Machine-learning estimates, not calculations

- FeNi (101)/TaNi<sub>3</sub> (001) junction: estimated r²SCAN+rVV10 work of separation 4.82 J/m²